Approximate values from a learned model for known or invented materials.

- MgIn2 (space group No. 194): ML-DFT-r2SCAN 12 component of the elastic stiffness tensor in Voigt notation 45 GPa